Estimated by a model fitted to DFT

With ML-estimated HSE06, we obtain for the complex formed by an arsenic-on-hafnium substitution and interstitial vanadium in m-hafnium oxide (remark: shallow levels aren't counted) a (-4/-3) thermodynamic transition level above the valence band edge of 5.43 eV.